These calculated values have been blurred a little, so none is exact

compound, space group, system, functional, remark, result
zircon-type HfSiO4, -, Y_Hf substitutional defect next to one N atom in place of a host O atom, approximate HSE06, the host may rearrange around N_O–Y_Hf(+1), transition level above valence band (+1/0) 1.2 eV
m-HfO2, -, Sn substituting for Hf and substitutional S on the O site side by side, approximate HSE06, a level of S_O–Sn_Hf may be missing, binding energy of the +2 complex -0.04 eV
zinc-blende CdTe, -, Ag on Cd's site next to In on Cd's site, approximate HSE06, -, complex binding energy with E_F at the conduction band's bottom 0.59 eV
α-Al2O3, -, N on O's site next to interstitial Cu, approximate HSE06, -, transition level above valence band (+2/+1) 2.19 eV
wurtzite ZnO, P63mc, Ag atom occupying a Zn site paired with F in place of one O atom, approximate HSE06, -, binding energy evaluated at mid-gap 1.02 eV
MgO, Fm-3m, "hydrogen migration by the interstitial mechanism, rock-salt, charge -1", approximate r2SCAN, -, migration enthalpy (in all three dimensions) 0.87 eV
BN, F-43m, C on N's site next to Mg on B's site, approximate HSE06, -, binding energy (attraction positive) for C_N(+1) + Mg_B(0) → C_N–Mg_B(+1) 1.73 eV
4H-SiC, -, one S atom in place of a host C atom adjacent to As on the Si sublattice, approximate HSE06, -, binding energy for all-neutral constituents 1.26 eV
SnO, P4/nmm, "vanadium migration by the interstitial mechanism, tetragonal, charge +3", approximate r2SCAN meta-GGA, "The search reached its limit of time before it had tried every likely hop, so a lower path is likelier than usual; r2SCAN's barrier changed by +0.93 eV from the smaller supercell to the larger, so it may not be converged in the cell's size; The lowest form's or the saddle's largest moves, in the smaller cell and then in HSE06, add up to over 0.8 Å, so HSE06's value is less sure", migration barrier (within the (0 0 1) plane) 1.58 eV
β-Si3N4, P63/m, Hf on Si's site next to a vacancy of N, approximate HSE06, -, binding energy of the pair in charge state 0 2.33 eV
rutile GeO2, -, Sb replacing a Ge atom paired with a missing O atom, approximate HSE06, -, binding energy evaluated at the conduction band's bottom 1.38 eV
zinc-blende GaP, -, O replacing a P atom next to a H atom at an interstitial site, approximate HSE06, -, binding energy (positive if they attract) (O_P(+1) + H_i(+1) → O_P–H_i(+2)) 0.62 eV
monoclinic ZrO2, P21/c, complex of the Ta-on-Zr substitution and Cl at a site normally held by O at nearest-neighbour separation, approximate HSE06, the host may rearrange around Cl_O(+3), pair binding energy for a Fermi level at the host's own trapped hole's level -0.61 eV
GaSb, -, "Hf in interstitial configuration in charge state +1, zinc-blende, unpaired electrons: 3", approximate HSE06, "If the spin changes on the way, to 1 unpaired electrons, the barrier in r2SCAN could be as low as 1.19 eV", hopping barrier for long-range diffusion (in all three dimensions) 1.86 eV
diamond, -, Be in place of one C atom next to interstitial H, approximate HSE06, -, association energy for Be_C(-1) + H_i(0) → Be_C–H_i(-1) 4.57 eV
wurtzite GaN, -, interstitial fluorine beside lithium substituting for gallium, approximate HSE06, Li_Ga–F_i can rearrange into a lower defect; F_i can rearrange into a lower defect, binding energy (positive if they attract) (Fermi level at the conduction band's bottom) -0.84 eV
TiO2, -, "Ag_i, q = +1, anatase", approximate HSE06, -, diffusion barrier (in all three dimensions) 0.21 eV
InGaAs2, P-4m2, "migration of interstitial Cu, ordered zinc-blende, charge +1", approximate HSE06, "The lowest form's or the saddle's largest moves, in the smaller cell and then in HSE06, add up to over 0.8 Å, so HSE06's value is less sure", migration barrier (within the (0 0 1) plane) 0.1 eV
bixbyite In2O3, -, substitutional Zr on the In sublattice paired with an In vacancy, approximate HSE06, the host may rearrange around Zr_In–v_In(+1), "energy lowering upon pairing, Zr_In(+1) + v_In(0) → Zr_In–v_In(+1) 0.84 eV"
"crystalline InGaZnO4, with Ga and Zn ordered in rows", -, N_O-H_i pair, approximate HSE06, -, neutral complex dissociation energy 1.76 eV
CaF2, Fm-3m, La on Ca's site next to Na on Ca's site, approximate HSE06, -, neutral-state association energy 8.15 eV
HfZrO4, Pc, "La_Hf substitutional defect directly beside the Sc-on-Hf substitution, an ordered alloy", approximate HSE06, the host may rearrange around La_Hf–Sc_Hf(+1); the host may rearrange around La_Hf–Sc_Hf(0), +1/0 level relative to the VBM 0.49 eV
rhombohedral LaAlO3, -, Hf replacing an Al atom next to a vacant Al site, approximate HSE06, the host may rearrange around Hf_Al–v_Al(+2); the host may rearrange around v_Al(+2); a lower state of v_Al(+2) may be missing, binding energy with the Fermi level at the valence band's top -0.24 eV
β-Ga2O3, -, nearest-neighbour configuration of one Zr atom in place of a host Ga atom and an empty Ga lattice site, approximate HSE06, Zr_Ga–v_Ga can rearrange into a lower defect; v_Ga can rearrange into a lower defect, binding energy (positive if they attract) (Fermi level at the conduction band's bottom) 0.97 eV
silicon, -, Zn on Si's site next to interstitial Ni, approximate HSE06, -, fixed-charge binding energy (q = 0) 1.32 eV
zinc-blende GaAs, -, C on As's site next to a vacancy of Ga, approximate HSE06, C_As–v_Ga can rearrange into a lower defect; v_Ga can rearrange into a lower defect, energy gain upon C_As(-1) + v_Ga(-2) → C_As–v_Ga(-3) -0.35 eV
Y2O3, Ia-3, "migration of interstitial Ti, bixbyite, charge +4", approximate r2SCAN, "r2SCAN's barrier changed by -0.51 eV from the smaller supercell to the larger, so it may not be converged in the cell's size", diffusion barrier (in all three dimensions) 1.69 eV
fcc Ag, -, He on interstitial sites, approximate r2SCAN, -, migration barrier (in all three dimensions) 0.02 eV
orthorhombic Si2N2O, -, fluorine substituting for oxygen paired with an oxygen vacancy, approximate HSE06, the host may rearrange around F_O(0), E_B (neutral) -0.17 eV
2H-MoS2, -, interstitial H beside P in place of one S atom, approximate HSE06, -, "complex binding energy, P_S(-1) + H_i(+1) → P_S–H_i(0) 1.8 eV"
zinc-blende ZnS, -, sodium atom occupying a zinc site paired with a vacant zinc site, approximate HSE06, the host may rearrange around Na_Zn–v_Zn(0); Na_Zn–v_Zn can rearrange into a lower defect, E_B (neutral) 1.19 eV
wurtzite AlN, -, B-on-Al substitution immediately neighbouring the O-on-N substitution, approximate HSE06, -, E(+1/0) − E_VBM 4.58 eV